an ML model of a dielectric-dependent hybrid + spin-orbit coupling predicts that the junction between β-Ga2O3 and β-Al0.75In0.5Ga0.75O3, coherently strained to (−201)-oriented β-Al0.25Ga1.75O3 (remark: this method failed a lab check) has an E_v(first layer) - E_v(second layer) of -0.3 eV. an ML model of a dielectric-dependent hybrid + spin-orbit coupling predicts that the junction between SrSnO3 and Sr0.5Pb0.5Sn0.5Ge0.5O3, coherently strained to (001)-oriented SrTiO3 (remark: this method failed a lab check) has an E_v(first layer) - E_v(second layer) of -1.3 eV. an ML model of a dielectric-dependent hybrid + spin-orbit coupling predicts that AgTaO3/AgNbO3 on BiScO3(001) (remark: this method failed a lab check) has an E_v(first layer) - E_v(second layer) of -0.2 eV. an ML model of a dielectric-dependent hybrid + spin-orbit coupling gives β-Al0.5In0.25Ga1.25O3/β-Al1.5In0.5O3 on β-Al0.75Ga1.25O3(001) (remark: this method failed a lab check) an E_v(first layer) - E_v(second layer) of 0.3 eV. an ML model of a dielectric-dependent hybrid + spin-orbit coupling predicts that the junction between PbHfO3 and Ba0.5Pb0.5SnO3, coherently strained to (001)-oriented Ba0.5Pb0.5Sn0.5Ti0.5O3 (remark: this method failed a lab check) has an E_v(first layer) - E_v(second layer) of 0.9 eV. an ML model of a dielectric-dependent hybrid + spin-orbit coupling gives the junction between EuScO3 and KTa0.75Nb0.25O3, coherently strained to (001)-oriented Ba0.5Pb0.5Zr0.5Ti0.5O3 (remark: this method failed a lab check) an E_v(first layer) - E_v(second layer) of 0.0 eV. an ML model of a dielectric-dependent hybrid + spin-orbit coupling predicts that the junction between β-Ga2O3 and β-AlIn0.25Ga0.75O3, coherently strained to (010)-oriented β-Al0.25Ga1.75O3 (remark: this method failed a lab check) has an E_v(first layer) - E_v(second layer) of 0.1 eV. an ML model of a dielectric-dependent hybrid + spin-orbit coupling gives β-Al1.25In0.5Ga0.25O3/β-In0.25Ga1.75O3 on β-Ga2O3(010) (remark: this method failed a lab check) an E_v(first layer) - E_v(second layer) of -0.1 eV. an ML model of a dielectric-dependent hybrid + spin-orbit coupling gives the junction between YAl0.5Sc0.5O3 and Na0.5Ag0.5SbO3, coherently strained to (001)-oriented SrGeO3 (remark: this method failed a lab check) an E_v(first layer) - E_v(second layer) of -0.8 eV. an ML model of a dielectric-dependent hybrid + spin-orbit coupling gives the junction between β-Ga2O3 and β-AlIn0.25Ga0.75O3, coherently strained to (001)-oriented β-Al0.75Ga1.25O3 (remark: this method failed a lab check) an E_v(first layer) - E_v(second layer) of 0.1 eV. an ML model of a dielectric-dependent hybrid + spin-orbit coupling predicts that the junction between β-AlGaO3 and β-Ga2O3, coherently strained to (010)-oriented β-In0.5Ga1.5O3 (remark: this method failed a lab check) has an E_v(first layer) - E_v(second layer) of 0.0 eV. an ML model of a dielectric-dependent hybrid + spin-orbit coupling predicts that La0.5Y0.5Al0.25Sc0.75O3/KTaO3 on LaAl0.75Sc0.25O3(001) (remark: this method failed a lab check) has an E_v(first layer) - E_v(second layer) of 0.2 eV.